Machine-learning estimates, not calculations

HfZrO4 (Pc), first-neighbour pair formed by one Fe atom in place of a host Hf atom and Si substituting for Zr, an ordered alloy by ML-HSE06 → neutral complex dissociation energy 0.4 eV
wurtzite GaN, empty Ga lattice site next to one Y atom in place of a host Ga atom by surrogate HSE06 → neutral-state association energy 0.57 eV
CuAu-I ordered InGaAs2 (P-4m2), 1NN complex of one Sn atom in place of a host Ga atom with Sc occupying one Ga site, an ordered alloy by ML-predicted HSE06 → association energy for Sc_Ga(0) + Sn_Ga(+1) → Sc_Ga–Sn_Ga(+1) -0.02 eV
cubic diamond (C), complex of Si substituting for C and a Na interstitial by estimated HSE06 → fixed-charge binding energy (q = +1) -0.18 eV
sapphire (Al2O3), single Al vacancy directly beside one Li atom in place of a host Al atom by estimated HSE06 → E_B (neutral) 1.45 eV
cuprite Cu2O, B on Cu's site next to C on Cu's site by estimated HSE06 → complex binding energy, B_Cu(+2) + C_Cu(+1) → B_Cu–C_Cu(+3) -0.1 eV
alpha-quartz SiO2 (P3221), Na atom occupying a Si site next to substitutional Te on the O sublattice by surrogate HSE06 → pair binding energy (Na_Si(-3) + Te_O(0) → Na_Si–Te_O(-3)) 1.5 eV
wurtzite AlN, Lu_Al-Na_Al complex by ML-estimated HSE06 → binding energy associated with Lu_Al(+1) + Na_Al(+1) → Lu_Al–Na_Al(+2) 0.17 eV
2H-MoS2, nearest-neighbour pair of a single O interstitial and the Ti_Mo substitutional defect by estimated HSE06 → fixed-charge binding energy (q = -1) 0.28 eV
ferroelectric orthorhombic HfO2, Ti_Hf-K_i complex by surrogate HSE06 → binding energy (positive if they attract) (Ti_Hf(-2) + K_i(+1) → Ti_Hf–K_i(-1)) 0.96 eV
zinc-blende GaAs, Al replacing a Ga atom paired with a H interstitial by estimated HSE06 → binding energy of the neutral pair 0.08 eV
diamond cubic Si, nearest-neighbour pair of the Pd_Si substitutional defect and Sn substituting for Si by estimated HSE06 → binding energy for E_F pinned at the conduction band's bottom 0.13 eV